Rough figures, taken from calculations and perturbed at random

InGaAs2 in P-4m2, Ag migration by the interstitial mechanism, ordered zinc-blende, charge +1
functional: approximate r2SCAN
migration barrier (in all three dimensions): 0.42 eV

wurtzite GaN, Ge_{i} migration, q=+2
functional: approximate r2SCAN
migration barrier (within the (0 0 1) plane): 0.83 eV

rhombohedral YOF, Ca_{i} migration, q=+2
functional: approximate r2SCAN
remark: In r2SCAN the search met a form with two or more host atoms on other elements' sites, 2.2 eV under the path's top
migration barrier (in all three dimensions): 3.74 eV

rock-salt MgO, Cu_{i} migration, q=+1
functional: approximate HSE06
migration barrier (in all three dimensions): 0.24 eV

zinc-blende GaSb, diffusion of Ga-site Mg via Ga vacancies, q=-4
functional: approximate r2SCAN
remark: The guest and the vacancy have formal charges of one sign, so they may repel, and be kept together only by the definition; In r2SCAN a form with the empty site further from the guest, or the host further rearranged, lies up to 0.1 eV below the lowest compact form; The r2SCAN search in 128 sites also met a path whose top is at only about 1.6 eV
migration barrier (in all three dimensions): 1.56 eV

diamond-cubic Si, diffusion of Si-site N via Si vacancies, q=-1, unpaired electrons: 2
functional: approximate r2SCAN
migration barrier (in all three dimensions): 2.61 eV

zinc-blende ZnS, K_{i} migration, q=+1
functional: approximate r2SCAN
remark: The lowest form's or the saddle's largest moves, in the smaller cell and then in HSE06, add up to over 0.8 Å, so HSE06's value is less sure
migration barrier (in all three dimensions): 0.01 eV

4H-SiC, Ge_{i} migration, q=0
functional: approximate r2SCAN
migration barrier (within the (0 0 1) plane): 2.19 eV

zircon-type HfSiO4, F_{i} migration, q=-1
functional: approximate r2SCAN
migration barrier (along [0 0 1]): 0.56 eV

β-Ga2O3, Ge_{i} migration, q=+4
functional: approximate HSE06
remark: In r2SCAN a form with the displaced host atom further from the guest, or the host further rearranged, lies up to 0.1 eV below the lowest compact form
migration barrier (along [0 0 1]): 1.03 eV

zinc-blende GaP, Sb_{i} migration, q=-1
functional: approximate HSE06
migration barrier (in all three dimensions): 1.86 eV

ordered zinc-blende Si0.5Ge0.5, Ru_{i} migration, q=0, unpaired electrons: 2
functional: approximate r2SCAN
remark: The search reached its limit of time before it had tried every likely hop, so a lower path is likelier than usual
migration barrier (in all three dimensions): 0.99 eV

fluorite-type CaF2, S_{i} migration, q=+2
functional: approximate HSE06
migration barrier (in all three dimensions): 0.79 eV